Estimates from a network trained on simulations for real and hypothetical materials (not first-principles results).

Task: estimate the ML-r²SCAN result for trigonal ScF3In2 (space group P-3m1).
Answer: modulus of rigidity (G) 12.2 GPa

Q: What does ML-r²SCAN give for monoclinic Mg4Zr2Pd2Pt2WS4 (space group C2/c)?
A: The modulus of rigidity (G) is 46.5 GPa.

Q: What does ML-r²SCAN give for monoclinic Ba3Ra3Mg2Zn2N5F5 (space group Cc)?
A: The modulus of rigidity (G) is 30.7 GPa.

Q: What does ML-r²SCAN give for hexagonal La-Hf-Zr-Ni compound La7HfZr7Ni (space group P-6m2)?
A: The modulus of rigidity (G) is 23.9 GPa.